Neural-network predictions for real and hypothetical materials (not simulated directly):

Pd host with Na solute at T = 800 K
functional: ML-DFT (r2SCAN)
grain-boundary segregation free energy ΔG_seg: -0.21 eV

Ru host with Pd solute at T = 650 K
functional: ML-DFT (r2SCAN)
grain-boundary segregation free energy ΔG_seg: -0.38 eV

Be in hcp Co at 900 K
functional: ML-DFT (r2SCAN)
grain-boundary segregation free energy ΔG_seg: -0.28 eV

H in Ni at 900 K
functional: ML-DFT (r2SCAN)
grain-boundary segregation free energy ΔG_seg: -0.26 eV

Ta host with La solute at T = 550 K
functional: ML-DFT (r2SCAN)
grain-boundary segregation free energy ΔG_seg: -1.35 eV

Ag host with Ba solute at T = 600 K
functional: ML-DFT (r2SCAN)
grain-boundary segregation free energy ΔG_seg: -1.36 eV

Ru host with Cr solute at T = 550 K
functional: ML-DFT (r2SCAN)
grain-boundary segregation free energy ΔG_seg: -0.18 eV

Co host with Ga solute at T = 450 K
functional: ML-DFT (r2SCAN)
grain-boundary segregation free energy ΔG_seg: -0.20 eV

W host with Bi solute at T = 450 K
functional: ML-DFT (r2SCAN)
grain-boundary segregation free energy ΔG_seg: -2.32 eV

W host with Mn solute at T = 800 K
functional: ML-DFT (r2SCAN)
grain-boundary segregation free energy ΔG_seg: -0.63 eV

Tc in Cu at 400 K
functional: ML-DFT (r2SCAN)
grain-boundary segregation free energy ΔG_seg: -0.31 eV

Li in Au at 800 K
functional: ML-DFT (r2SCAN)
grain-boundary segregation free energy ΔG_seg: -0.08 eV

Ta host with Zr solute at T = 400 K
functional: ML-DFT (r2SCAN)
grain-boundary segregation free energy ΔG_seg: -0.55 eV

Au host with Sn solute at T = 550 K
functional: ML-DFT (r2SCAN)
grain-boundary segregation free energy ΔG_seg: -0.34 eV

Nb in Ti at 500 K
functional: ML-DFT (r2SCAN)
grain-boundary segregation free energy ΔG_seg: -0.25 eV

Mn in Al at 550 K
functional: ML-DFT (r2SCAN)
grain-boundary segregation free energy ΔG_seg: -0.10 eV

Ru host with Li solute at T = 800 K
functional: ML-DFT (r2SCAN)
grain-boundary segregation free energy ΔG_seg: -0.50 eV

Cu host with Li solute at T = 750 K
functional: ML-DFT (r2SCAN)
grain-boundary segregation free energy ΔG_seg: -0.23 eV

Ag host with K solute at T = 500 K
functional: ML-DFT (r2SCAN)
grain-boundary segregation free energy ΔG_seg: -0.86 eV

Mo host with In solute at T = 450 K
functional: ML-DFT (r2SCAN)
grain-boundary segregation free energy ΔG_seg: -0.95 eV

Ti host with H solute at T = 850 K
functional: ML-DFT (r2SCAN)
grain-boundary segregation free energy ΔG_seg: 0.01 eV

Ni host with Nb solute at T = 450 K
functional: ML-DFT (r2SCAN)
grain-boundary segregation free energy ΔG_seg: -0.62 eV

Sn in Rh at 500 K
functional: ML-DFT (r2SCAN)
grain-boundary segregation free energy ΔG_seg: -0.55 eV

Ag host with Sb solute at T = 500 K
functional: ML-DFT (r2SCAN)
grain-boundary segregation free energy ΔG_seg: -0.18 eV

Pt host with C solute at T = 550 K
functional: ML-DFT (r2SCAN)
grain-boundary segregation free energy ΔG_seg: -0.36 eV

Ta host with Au solute at T = 750 K
functional: ML-DFT (r2SCAN)
grain-boundary segregation free energy ΔG_seg: -0.53 eV

W host with Ga solute at T = 700 K
functional: ML-DFT (r2SCAN)
grain-boundary segregation free energy ΔG_seg: -0.99 eV

H in Ru at 750 K
functional: ML-DFT (r2SCAN)
grain-boundary segregation free energy ΔG_seg: -0.49 eV

Co host with Zn solute at T = 600 K
functional: ML-DFT (r2SCAN)
grain-boundary segregation free energy ΔG_seg: -0.15 eV

Al host with Mg solute at T = 900 K
functional: ML-DFT (r2SCAN)
grain-boundary segregation free energy ΔG_seg: -0.31 eV

Co host with Rh solute at T = 650 K
functional: ML-DFT (r2SCAN)
grain-boundary segregation free energy ΔG_seg: -0.23 eV

Cu host with Au solute at T = 500 K
functional: ML-DFT (r2SCAN)
grain-boundary segregation free energy ΔG_seg: -0.33 eV